Formula, Method, Interfacial energy per unit area (γ_int) [J/m2]
Ti2Cu3 contact to CdS(10-10), ML-r2SCAN meta-GGA, -0.72
TiNi2Ga contact to AlN(0001), ML-r2SCAN meta-GGA, 2.12
WSi2 contact to Ge(001), ML-r2SCAN meta-GGA, 1.92
HfNi2Ga contact to GaP(001), ML-r2SCAN meta-GGA, 0.60
Zr2Pd on CdTe(001), ML-r2SCAN meta-GGA, 0.10
PdTe contact to H-terminated diamond(111), ML-r2SCAN meta-GGA, -0.41
LaIr5 contact to Ga2AsP(001), ML-r2SCAN meta-GGA, -0.57
V3Si contact to c-BN(001), ML-r2SCAN meta-GGA, 3.42
PdSi contact to 4H-SiC(0001), ML-r2SCAN meta-GGA, 1.61
Ni2B on 4H-SiC(0001), ML-r2SCAN meta-GGA, 1.71
C49-TiSi2 contact to AlN(0001), ML-r2SCAN meta-GGA, 2.02
MgIr2 contact to InGaP2(001), ML-r2SCAN meta-GGA, 0.29
Y5Si3 contact to c-BN(110), ML-r2SCAN meta-GGA, 2.66
V2C on Ga2AsSb(110), ML-r2SCAN meta-GGA, 1.43
MgY contact to 4H-SiC(000-1), ML-r2SCAN meta-GGA, 0.94
LaPd5 contact to ZnS(001), ML-r2SCAN meta-GGA, -0.25
YGa2 contact to BAs(110), ML-r2SCAN meta-GGA, 0.53
LaPb3 on GaN(000-1), ML-r2SCAN meta-GGA, 0.89
Rh2P on InP(110), ML-r2SCAN meta-GGA, 0.83
Pt3Te4 on GaN(000-1), ML-r2SCAN meta-GGA, 1.51
V3Si on InAs(001), ML-r2SCAN meta-GGA, 0.80
"CoSn2 contact to Si(001), with Sb segregation", ML-r2SCAN meta-GGA, 0.65
OsB2 on ZnS(001), ML-r2SCAN meta-GGA, 1.93
Lu3Si5 on AlGaN2(000-1), ML-r2SCAN meta-GGA, 0.03